compound  functional  remark  predicted Tauc gap [eV]
melt-quenched amorphous Si0.65B0.21Al0.09Ge0.05O1.85  ML-r2SCAN with HSE06's shift  a learned potential made the glass; this method failed a lab check  6.66
melt-quenched amorphous SiAlYOxNy (Si:Al:Y = 69:26:5, O:N = 75:25)  ML-r2SCAN with HSE06's shift  a learned potential made the glass; this method failed a lab check  5.48
amorphous Ta58Y31Si11 oxide  ML-r2SCAN with HSE06's shift  a learned potential made the glass; this method failed a lab check  4.92
melt-quenched amorphous Ge0.53Ta0.39Hf0.08O2.195  ML-r2SCAN with HSE06's shift  a learned potential made the glass; this method failed a lab check  5.03
melt-quenched amorphous Nb0.45Zr0.39Si0.16O2.225  ML-r2SCAN with HSE06's shift  a learned potential made the glass; this method failed a lab check  4.40
melt-quenched amorphous Sc0.1Sb0.72S0.18  ML-r2SCAN with HSE06's shift  a learned potential made the glass; this method failed a lab check  0.44
amorphous In69Ga16Zn15 oxide  ML-r2SCAN with HSE06's shift  a learned potential made the glass; this method failed a lab check  2.07
melt-quenched amorphous Sb0.4Te0.33Se0.05S0.22  ML-r2SCAN with HSE06's shift  a learned potential made the glass; this method failed a lab check  0.95
amorphous Ge18P9Se73  ML-r2SCAN with HSE06's shift  a learned potential made the glass; this method failed a lab check  1.69
melt-quenched amorphous Ge0.32Sb0.36Se0.32  ML-r2SCAN with HSE06's shift  a learned potential made the glass; this method failed a lab check  0.39
amorphous Cr81O19 oxynitride with 84% N  ML-r2SCAN with HSE06's shift  a learned potential made the glass; this method failed a lab check  2.70
amorphous Ge5Te71Se24  ML-r2SCAN with HSE06's shift  a learned potential made the glass; this method failed a lab check  0.61
amorphous Si54Al34Y12 oxide  ML-r2SCAN with HSE06's shift  a learned potential made the glass; this method failed a lab check  6.53
amorphous Zr55Hf29Ni16 oxide  ML-r2SCAN with HSE06's shift  a learned potential made the glass; this method failed a lab check  4.83
amorphous As19Si21Ge60  ML-r2SCAN with HSE06's shift  a learned potential made the glass; this method failed a lab check  0.73
melt-quenched amorphous Al0.66Mg0.18Si0.16O1.49  ML-r2SCAN with HSE06's shift  a learned potential made the glass; this method failed a lab check  5.53